Surrogate-model predictions

1. fluorite CaF2, nearest-neighbour pair of a vacancy on the Ca sublattice and S on the F sublattice: ML-estimated HSE06 binding energy (positive if they attract) (S_F(0) + v_Ca(-2) → S_F–v_Ca(-2)) 1.07 eV
2. wurtzite BeO (P63mc), Si on Be's site next to interstitial H: ML-predicted HSE06 fixed-charge binding energy (q = +3) -1.62 eV
3. alpha-Ge, N_Ge-Zn_Ge pair: surrogate HSE06 complex binding energy for total charge -1 1.41 eV
4. alpha-quartz SiO2, Sr on Si's site next to interstitial Cu: estimated HSE06 equilibrium binding energy at mid-gap 2.97 eV